Provenance: each value below was estimated by a machine-learned model emulating the named method, and none was calculated or measured. Some random noise has been added.

Result for a Hf_Ge-N_i pair in diamond-cubic Ge (Fd-3m), surrogate HSE06 level, binding energy (positive if they attract) (between neutral defects): 2.54 eV.
According to surrogate HSE06, the binding energy (positive if they attract) (between neutral defects) for a selenium substitutional paired with a nitrogen interstitial in silicon-I equals 1.19 eV.
Here the complex binding energy (isolated defects minus complex) for neutral pair from neutral constituents for a nearest-neighbor Ga<sub>Si</sub>–Nb<sub>Si</sub> pair in diamond cubic Si is given by surrogate HSE06 as 0.9 eV.
In the surrogate HSE06 description of the H_i–Fe_Ge complex in zinc-blende SiGe (#216, atomically ordered alloy), the E_bind for neutral pair from neutral constituents (isolated defects minus complex) is about 2.31 eV.
